Ca4GeSi (space group R-3m) by ML-r²SCAN+rVV10 => heat of formation -0.61 eV per atom
α-Ta(110) deposited on tetragonal Pt2Si(101) by ML-r²SCAN+rVV10 (remark: this method failed a lab check) => work of separation (WoS) 4.10 J m-2
Ga2RuO5 (space group Cmcm) by ML-DFT-r2SCAN => predicted energy band gap 0.45 eV
amorphous Al43Si38Ca19 oxynitride with 14% N by ML-DFT-r2SCAN (remark: a learned potential made the glass) => static relative permittivity 8.1
YIn(PO4)2 (space group I-4m2), at 300 K by ML-DFT-r2SCAN => phonon thermal conductivity of the isotopically pure crystal 8.0 W/(m·K)
Cs3CeY2S6 (space group P4/m) by ML-r²SCAN+rVV10 => effective mass of holes 48 mₑ
Cd2SeTe(001)–Mo2B interface by ML-r²SCAN with HSE06 band edges (remark: this method failed a lab check) => n-type SBH 0.03 eV
RbCeHgO3 (space group C2/m) by ML-r²SCAN+U => effective mass of holes 4.9 mₑ
SrIrPtGe2 (space group P4/nmm) by ML-DFT-r2SCAN => bare plasma frequency ωpl 4.17 eV
Hg0.0625Mg0.9375Se0.625Te0.375/InP1−xSbx (x = 0.375) heterostructure, pseudomorphic on InP(001) by ML-HSE06+SOC (remark: this method failed a lab check) => conduction band step from the first layer to the second layer -0.72 eV
monolayer ZrSe3 on Nb(100) by ML-r²SCAN+rVV10 with HSE06 band edges (remark: this method failed a lab check) => n-type SBH 0.15 eV
Hf4ThZrN8 (space group Cmce) by ML-DFT-r2SCAN => electronic dielectric constant 9.7